# Approximate values from a learned model for materials that may not exist (not first-principles results)

[ML-r2SCAN+rVV10] monolayer WSSe (Se side down) on Au(111): unrelaxed work of separation = 0.60 J/m²